1. Ac2AlInS6 (C2/c): ML-DFT (PBEsol) G 25 GPa